# Estimates from a network trained on simulations for materials that may not exist

## NaPF3·2H2O (space group P-1)
ML-r²SCAN+U and HSE06 results
electronic part of the relative permittivity (εel): 2.02

## Ba2GeS4 (space group Pnma)
ML-DFT-r2SCAN results
electronic part of the relative permittivity (εel): 4.89

## NiAl(110) bonded to LiNbO3(11−20)
ML-r²SCAN+rVV10 results
remark: this method failed a lab check
interfacial work of separation: 1.09 J m-2

## a-Zr0.58Mg0.42O0.741N0.559
ML-r²SCAN with HSE06's shift results
remark: a learned potential made the glass; this method failed a lab check
predicted Tauc optical gap: 3.30 eV